Machine-learning estimates, not calculations

With ML-estimated r²SCAN+rVV10, we obtain for γ-Sr$_{2}$GeSe$_{4}$ (100) on a cubic AlP (110) substrate an ideal work of separation of 0.6 J/m². With ML-estimated r²SCAN+rVV10, we obtain for the Au (111)/La-terminated La$_{2}$SiO$_{5}$ (010) (X1 oxyorthosilicate structure) interface (remark: this method failed a lab check: a work of adhesion's change between two substrates) an ideal work of separation of 0.9 J/m². Calculations on Mn5Si3-type Y$_{5}$Si$_{3}$ (10$\bar{1}$0) on a rock-salt InTe (100) substrate with ML-estimated r²SCAN+rVV10 yield an ideal work of separation of 1.9 J/m². With ML-estimated r²SCAN+rVV10, we obtain for the Pd (111)/MoSi-terminated Mo$_{3}$Si (001) (A15 structure) interface (remark: this method has passed no lab check, and failed one on pairs that react) an ideal work of separation of 4.6 J/m². With ML-estimated r²SCAN+rVV10, we obtain for bcc Mo (111) on an α-CdP$_{2}$ (100) substrate (remark: this method failed a lab check: work of separation) an ideal work of separation of 2.3 J/m². Calculations on rhombohedral NaHoS$_{2}$ (0001) on a hexagonal ScAl$_{3}$C$_{3}$ (0001) substrate with ML-estimated r²SCAN+rVV10 yield an ideal work of separation of 1.6 J/m². With ML-estimated r²SCAN+rVV10, we obtain for monoclinic Ni$_{3}$Sn$_{4}$ (100) on a cubic ZrRh$_{3}$ (110) substrate an ideal work of separation of 3.5 J/m². With ML-estimated r²SCAN+rVV10, we obtain for monoclinic MgWO$_{4}$ (110) on a tetragonal LaOF (100) substrate an ideal work of separation of 0.9 J/m². Calculations on the Rh (111)/Mo$_{2}$C (101) (ζ-Fe2N structure) interface with ML-estimated r²SCAN+rVV10 (remark: this method has passed no lab check, and failed one on pairs that react) yield an ideal work of separation of 4.5 J/m². Calculations on the Zr (0001)/CaSnO$_{3}$ (001) (orthorhombic perovskite structure) interface with ML-estimated r²SCAN+rVV10 (remark: this method failed a lab check: a work of adhesion's change between two substrates) yield an ideal work of separation of 4.7 J/m². Calculations on bcc Mo (110) on a tetragonal TlAlF$_{4}$ (001) substrate with ML-estimated r²SCAN+rVV10 (remark: this method failed a lab check: work of separation) yield an ideal work of separation of 0.4 J/m². Calculations on the Na (110)/ZrN (110) (rock salt structure) interface with ML-estimated r²SCAN+rVV10 (remark: this method has passed no lab check, and failed one on pairs that react) yield an ideal work of separation of 1.2 J/m². Calculations on the Re (0001)/NbSi$_{2}$ (0001) (C40 structure) interface with ML-estimated r²SCAN+rVV10 (remark: this method has passed no lab check, and failed one on pairs that react) yield an ideal work of separation of 4.5 J/m². With ML-estimated r²SCAN+rVV10, we obtain for cubic ZrC (100) on a tetragonal Ba$_{2}$PbO$_{4}$ (001) substrate (remark: this method failed a lab check: work of separation) an ideal work of separation of 1.4 J/m². Calculations on trigonal TiTe$_{2}$ (0001) on a tetragonal TeO$_{2}$ (101) substrate with ML-estimated r²SCAN+rVV10 (remark: this method failed a lab check: work of separation) yield an ideal work of separation of 0.2 J/m². With ML-estimated r²SCAN+rVV10, we obtain for hexagonal AlB$_{2}$ (0001) on a cubic Ca (111) substrate an ideal work of separation of 2.7 J/m². Calculations on P43212 ZnP2(001) on P42/mcm AgTaF6(001) with ML-estimated r²SCAN+rVV10 yield an ideal work of separation of 0.8 J/m². With ML-estimated r²SCAN+rVV10, we obtain for hexagonal AlB$_{2}$ (10$\bar{1}$1) on a tetragonal Sn (100) substrate an ideal work of separation of 1.2 J/m². With ML-estimated r²SCAN+rVV10, we obtain for Hf(0001) on Si-ended Mo3Si(110) (A15 structure) (remark: this method has passed no lab check, and failed one on pairs that react) an ideal work of separation of 4.1 J/m². With ML-estimated r²SCAN+rVV10, we obtain for orthorhombic NiGe (011) on a rhombohedral Sr$_{3}$P$_{2}$O$_{8}$ (01$\bar{1}$5) substrate (remark: this method failed a lab check: work of separation) an ideal work of separation of 0.8 J/m². With ML-estimated r²SCAN+rVV10, we obtain for Im-3m Na(111) on I41/amd LuPO4(100) (remark: this method failed a lab check: work of separation) an ideal work of separation of 0.7 J/m². With ML-estimated r²SCAN+rVV10, we obtain for Ca(111) on Y-ended YB2(11−21) (aluminium diboride structure) (remark: this method has passed no lab check, and failed one on pairs that react) an ideal work of separation of 1.3 J/m². Calculations on orthorhombic CoAsS (010) on a double perovskite Ca$_{3}$WO$_{6}$ (001) substrate with ML-estimated r²SCAN+rVV10 yield an ideal work of separation of 1 J/m². With ML-estimated r²SCAN+rVV10, we obtain for tetragonal TaO$_{2}$ (110) on a cubic CuCl (110) substrate (remark: this method failed a lab check: work of separation) an ideal work of separation of 0.6 J/m².